TbPdAs (Pnma)
functional: ML-r2SCAN
plasma frequency: 0.66 eV